Estimates, from a fitted model

Columns: ML-estimated lattice parameter c [Å]; ML-estimated polycrystalline shear modulus [GPa]
tetragonal K2NaMn0.25V0.75F6 (I4/mmm, tetragonal) | 10.07 23.9
hexagonal Ti5.108Ge2.015C0.15Al0.727 (P63/mcm, hexagonal) | 4.841 78
hexagonal ScMgPd (P-62m, hexagonal) | 4.051 27.9
rhombohedral ErGa3B4O12 (R32, rhombohedral) | 7.89 74
tetragonal AlBi2ClO4 (P4/mmm, tetragonal) | 8.20 41.9
rhombohedral La0.4Pb0.6MnO3 (R-3c, rhombohedral) | 13.31 75
tetragonal CoSnSm (P4/nmm, tetragonal) | 5.26 42.1
tetragonal EuYV2O8 (I41/amd, tetragonal) | 6.19 47.9
tetragonal NaTaZnO4 (P4322, tetragonal) | 9.79 47.2
hexagonal NbCrGe (P-62m, hexagonal) | 4.008 92
tetragonal Ti6H4IClO (I41/a, tetragonal) | 7.49 41.2
trigonal BaGaAsO5 (P3221, trigonal) | 8.22 36.5
trigonal Fe2Ge4Pb3O14 (P321, trigonal) | 7.05 34.3
Re0.98W0.02B2 (P63/mmc) | 7.97 277
Ba2CrS3FeAs (P4/nmm) | 12.78 28.9
tetragonal Tm2PdPbO5 (P4/mbm, tetragonal) | 6.10 60
hexagonal TbNi2Zn3 (P6/mmm, hexagonal) | 3.994 51
TlCrBr3 (P63/mmc) | 7.74 8.5
tetragonal Mo4SSn0.15Si2.85 (I4/mcm, tetragonal) | 7.94 101
Y5Bi3Cl (P63/mcm) | 6.97 33.8
BaNi3Si (P4/nmm) | 9.14 32.2
tetragonal BaFe2Zn10 (P42/nnm, tetragonal) | 5.94 40.2
hexagonal Cu2.015Li6.045Pd1.794Sn3.146 (P63/m, hexagonal) | 7.05 30.8
tetragonal CeFeSi3 (I4mm, tetragonal) | 9.50 72